Surrogate-model predictions

| Compound | Space group | Case | Theory | Result |
|---|---|---|---|---|
| wurtzite AlN | P63mc | vacancy of N next to a vacancy of N | ML-estimated DFT-HSE06 | binding energy for Fermi energy at mid-gap (isolated defects minus complex) -0.35 eV |
| cubic BAs | - | sodium-silicon pair (Na_B–Si_As) | surrogate DFT-HSE06 | binding energy for (Na_B–Si_As)× formed from Na_B× + Si_As′ + h⁺ (isolated defects minus complex) 0.87 eV |
| beta-Ga2O3 | C2/m | vacancy-lithium pair (V_Ga–Li_i) | estimated DFT-HSE06 | binding energy for (V_Ga–Li_i)• formed from V_Ga× + Li_i• (isolated defects minus complex) 1.5 eV |
| monoclinic HfO2 | P21/c | barium-sodium pair (Ba_Hf–Na_i) | surrogate DFT-HSE06 | binding energy for Fermi energy at mid-gap (isolated defects minus complex) 0.72 eV |
| tetragonal rutile SnO2 | - | fluorine-germanium pair (F_O–Ge_Sn) | estimated DFT-HSE06 | binding energy for (F_O–Ge_Sn)• formed from F_O• + Ge_Sn× (isolated defects minus complex) 0.16 eV |
| InGaZnO4 | P2/m | B on In's site next to Mg on Zn's site, an ordered alloy | estimated DFT-HSE06 | binding energy for (B_In–Mg_Zn)• formed from B_In• + Mg_Zn× (isolated defects minus complex) 0.14 eV |
| 2H-MoS2 | - | hafnium-rhenium pair (Hf_Mo–Re_Mo) | estimated DFT-HSE06 | binding energy for Fermi energy at the conduction band edge (isolated defects minus complex) 0.46 eV |
| hexagonal La2O3 | P-3m1 | indium-zirconium pair (In_La–Zr_La) | ML-estimated DFT-HSE06 | binding energy for Fermi energy at mid-gap (isolated defects minus complex) 0.28 eV |
| beta-Si3N4 | P63/m | boron-antimony pair (B_Si–Sb_Si) | estimated DFT-HSE06 | binding energy for (B_Si–Sb_Si)× formed from B_Si′ + Sb_Si• (isolated defects minus complex) 0.87 eV |
| 4H-SiC | P63mc | germanium-oxygen pair (Ge_C–O_C) | ML-predicted DFT-HSE06 | binding energy for neutral defects (isolated defects minus complex) 0.92 eV |
| rutile GeO2 | - | cadmium-lutetium pair (Cd_Ge–Lu_Ge) | ML-DFT-HSE06 | binding energy for (Cd_Ge–Lu_Ge)′′′ formed from Cd_Ge′′ + Lu_Ge′ (isolated defects minus complex) -0.75 eV |
| sphalerite (ZnS) | - | gallium-silicon pair (Ga_S–Si_Zn) | ML-predicted DFT-HSE06 | binding energy for Fermi energy at mid-gap (isolated defects minus complex) 1.81 eV |